ML-r²SCAN gives an As8Au2Cu3Pt3Sb8(103) slab (I4mm) a surface energy of 0.66 J m-2. ML-r2SCAN+rVV10 gives an AsFe2Hf6P2Zr(101) slab (I4/m) a surface energy of 2.22 J m-2. ML-r²SCAN gives a NW8(110) slab (Fm-3m) a surface energy of 3.16 J m-2. ML-r2SCAN+U predicts that an AsBa2HoO6(100) slab (Fm-3m) has a surface energy of 1.13 J m-2.